Estimates, from a fitted model

For each compound: ML-estimated band gap [eV]; ML-estimated bulk modulus [GPa]; ML-estimated formation enthalpy [eV/atom]; ML-estimated thermal conductivity k [W/(m K)]
ErNi0.96Sb0.3As0.7 | 0.24, 105, -1.04, 2.8
Nb₂MgRb₂Se₁₁ | 1.4, 20.9, -0.85, 0.72
AgLaSiSe4 | 2.4, 43.0, -1.14, 0.69
Gd₁₀Sc₃SbPtO₂₄ | 3.2, 160, -3.41, 1.6
KGeB₃S₇ | 3.0, 24.1, -0.68, 2.5
CuDyBaS₃ (Cmcm, No. 63) | 2.4, 58, -1.95, 1.3
Zn₃SbN | 0.54, 84, -0.05, 3.3
K₂.₄Rb₀.₆NO₀.₃₉₆ | 0.9, 21.4, -0.40, 1.3
NiCoNa₂Br₄ | 2.1, 21.0, -1.11, 1.1
Na₀.₉₂K₁.₀₈O | 3.3, 40.0, -1.35, 2.5
S₀.₆Se₀.₄ | 2.2, 10.7, 0.00, 1.8
In₀.₆₇Ga₁.₃₃ZnSe₄ | 2.3, 43.2, -0.77, 2.4
PrNaCs₂I₆ | 3.7, 12.2, -1.72, 0.39
Ti₃HoCsO₈ | 3.3, 111, -3.32, 1.5
Zn0.01Ga0.96P0.99S0.04 | 2.2, 85, -0.53, 30
CuCdTe₂O₆ | 2.7, 52, -1.14, 1.6
LaMg3Sb3 | 0.49, 41.9, -0.74, 2.7
Bi₂SBr₂O₁₁ | 3.9, 42.0, -0.67, 1.0
MnSc₈Mg₃S₁₆ | 2.6, 81, -1.98, 3.6
Hg₅Cd₈Ba₆S₁₉ | 2.4, 46.3, -1.16, 0.62
Cl₁₅H₁₅InN₅Pb₃ | 3.6, 16.5, -0.76, 0.72
Ge₀.₉₁Sn₀.₀₉ | 0.49, 72, 0.00, 7.0
Ba₂Yb₀.₂Ho₀.₈RuO₆ | 1.4, 139, -2.77, 2.7
HgGa2Se2S2 | 2.4, 43.6, -0.67, 1.3
Pb₂LaSbO₆ (C2/m, No. 12) | 2.8, 103, -2.03, 1.3
TlDyTe₁.₉S₀.₁ | 1.0, 32.9, -1.16, 0.75
ZnCoP₁.₆As₀.₄O₇ | 3.9, 84, -2.10, 2.3
Sn0.94Ge0.06S | 1.1, 33.8, -0.50, 1.1
Ho₂Ti₂S₆.₉₅Se₀.₀₅ | 0.73, 82, -1.85, 1.0
In0.6Ga0.4Sb | 0.33, 51, -0.16, 6.1
CsAuO12Cl4 (P-1) | 3.1, 14.5, -0.29, 1.3
PdRb₂Sb₂ | 0.9, 18.3, -0.53, 0.77